Properties predicted by machine learning (not calculations)

According to ML-r²SCAN, MoAg2V14Al2 (No. 139) has an imaginary dielectric function ε_2 (interband only) at 5 eV of 8.09.
At the ML-r²SCAN level, Sn5Sc12Mg10Ba6 (No. 4) shows an imaginary dielectric function ε_2 (interband only) at 5 eV of 5.16.